Estimated by a model fitted to DFT

Compound	Theory	Remark	Result
trigonal lanthanum oxyselenide (011̄1) grown on cubic strontium zirconate (100)	ML-r²SCAN+rVV10	-	ideal work of separation (W_sep) 1.49 J m-2
Im-3m W(100) on Fm-3m Mg2Ge(111)	ML-r²SCAN+rVV10	this method failed a lab check: work of separation	ideal work of separation (W_sep) 2.47 J m-2
Pd(111) on YPO4(100) (zircon structure)	ML-r²SCAN+rVV10	this method failed a lab check: a work of adhesion's change between two substrates	separation work 0.84 J m-2
Pm-3m YbPd(110) on F-43m CdTe(110)	ML-r²SCAN+rVV10	this method failed a lab check: work of separation	ideal work of separation (W_sep) 1.6 J m-2